K$_2$NaGdAu$_3$F$_9$ (space group P1, #1)
functional: ML-r2SCAN
distance to the next valence band of its spin: 0.117 eV

Sc$_{16}$Fe$_7$CuAu$_8$ (space group P-1, #2)
functional: ML-r2SCAN
lowest plasma frequency: 2.40 eV

Tl$_3$Te$_3$O$_{11}$ (space group Pn-3, #201)
functional: ML-r2SCAN
volume: 14.2 Å³ per atom

Hg3Te2I2 (space group C2/c)
functional: ML-r2SCAN+rVV10
highest phonon frequency: 178 cm-1

Co$_2$FGa (space group Fm-3m, #225)
functional: ML-r2SCAN
volume: 11.3 Å³ per atom

Hf$_4$AuInC$_2$ (space group P-6m2, #187)
functional: ML-r2SCAN
resistivity times mean free path along worst axis: 41.5 ×10⁻¹⁶ Ω m²

Ca$_{10}$Y$_5$Ni$_4$Pt$_2$ (space group I-4m2, #119)
functional: ML-r2SCAN
absorption of a small sphere in water (700 to 1350 nm): 6.52 μm²/μm³

Ba4GeAs4 (space group P-43n)
functional: ML-r2SCAN+rVV10
estimated least direct gap slope with log volume: 0.72 eV